Estimates from a network trained on simulations for possibly hypothetical materials

ML-r2SCAN+rVV10 run on TaK2RbSe4 (space group #121) finished: isotopically pure average lattice thermal conductivity at room temperature (r2SCAN, BTE) = 0.4 W/m-K
ML-r2SCAN+rVV10 run on SnZnNa2Te4 (space group #121), temperature: 300 finished: isotopically pure average lattice thermal conductivity at room temperature (r2SCAN, BTE) = 0.8 W/m-K
ML-r2SCAN+rVV10 run on Hg4BeIn2Te8 (space group I-4m2) finished: isotopically pure average lattice thermal conductivity at room temperature (r2SCAN, BTE) = 0.6 W/m-K
ML-r2SCAN+U run on Fe3CoBi4O12 (space group #1), T/K = 300 finished: lattice thermal conductivity without isotope scattering = 2.1 W/m-K
ML-r2SCAN run on AlZnCsP2 (space group #66), temperature: 300 finished: isotopically pure average lattice thermal conductivity at room temperature (r2SCAN, BTE) = 3.0 W/m-K
ML-r2SCAN run on Nb2BaO6 (space group #14), T/K = 300 finished: lattice thermal conductivity without isotope scattering = 2.7 W/m-K
ML-r2SCAN+rVV10 run on USrAs2Se8 (space group #99), T/K = 300 finished: lattice thermal conductivity without isotope scattering = 0.6 W/m-K
ML-r2SCAN run on GaF3 (space group #129) finished: isotopically pure average lattice thermal conductivity at room temperature (r2SCAN, BTE) = 3 W/m-K
ML-r2SCAN run on Li2PO3F (space group #2), T/K = 300 finished: lattice thermal conductivity without isotope scattering = 3 W/m-K
ML-r2SCAN run on Nb4SrBaO12 (space group #123), temperature: 300 finished: isotopically pure average lattice thermal conductivity at room temperature (r2SCAN, BTE) = 4 W/m-K
ML-r2SCAN+U run on CoCdPuS3O3 (space group #8), T/K = 300 finished: lattice thermal conductivity without isotope scattering = 1.9 W/m-K
ML-r2SCAN+rVV10 run on P2Te3 (space group #12) finished: isotopically pure average lattice thermal conductivity at room temperature (r2SCAN, BTE) = 1.5 W/m-K
ML-r2SCAN+rVV10 run on IrRh3K4S8 (space group #166) finished: isotopically pure average lattice thermal conductivity at room temperature (r2SCAN, BTE) = 7 W/m-K
ML-r2SCAN run on NbLaNaKO5 (space group #129), T/K = 300 finished: lattice thermal conductivity without isotope scattering = 2.5 W/m-K
ML-r2SCAN+U run on FeMoO4 (space group Cmmm), at 300 K finished: lattice thermal conductivity without isotope scattering = 13 W/m-K
ML-r2SCAN+rVV10 run on Co2GaInTa2S10 (space group #2) finished: isotopically pure average lattice thermal conductivity at room temperature (r2SCAN, BTE) = 4 W/m-K
ML-r2SCAN run on ErCsS2 (space group #194), temperature: 300 finished: isotopically pure average lattice thermal conductivity at room temperature (r2SCAN, BTE) = 4 W/m-K
ML-r2SCAN run on FeLa4OS6 (space group #8), T/K = 300 finished: lattice thermal conductivity without isotope scattering = 0.8 W/m-K
ML-r2SCAN+rVV10 run on AsP (space group #156), T/K = 300 finished: lattice thermal conductivity without isotope scattering = 30 W/m-K
ML-r2SCAN run on SnNa2TeO6 (space group #14), T/K = 300 finished: lattice thermal conductivity without isotope scattering = 7 W/m-K
ML-r2SCAN+rVV10 run on Bi4Ni4Zr3 (space group #215), temperature: 300 finished: isotopically pure average lattice thermal conductivity at room temperature (r2SCAN, BTE) = 9 W/m-K
ML-r2SCAN run on TiHfCd2O6 (space group #14), T/K = 300 finished: lattice thermal conductivity without isotope scattering = 2.8 W/m-K
ML-r2SCAN+U run on Mg2Mn3O8 (space group P63mc), at 300 K finished: lattice thermal conductivity without isotope scattering = 20 W/m-K
ML-r2SCAN+rVV10 run on GaCsS2 (space group #166) finished: isotopically pure average lattice thermal conductivity at room temperature (r2SCAN, BTE) = 1.4 W/m-K